Estimates, from a fitted model

Columns: ML-estimated band gap [electronvolts]; ML-estimated melting point [kelvins]
Na0.1K0.9AsSe2 1.89 720
Ag2SiHgSe4 1.55 1050
VSr2H4F13 5.22 582
Rb2SnI0.22Cl5.78 3.82 785
V0.97Zr0.03S4 1.39 756
CdNa2SiS4 3.31 1158
Pb0.6Hg0.4Te0.5Se0.35S0.15 0.71 881
SiIn2Ag2Se3Te3 1.41 991
AgAlMg2Se4 2.87 1353
Ag0.3Pb0.7Se 0.33 1039
Zn0.9Mg0.1Rh2O4 2.13 1906
P0.7As0.3S3 2.56 544
SnCdSb2 0.09 679
Hf0.5Si0.5Se2 1.71 1389
K4Sn2GePdSe9 1.62 854
Tm0.7Tb0.3PSe2O8 5.30 1090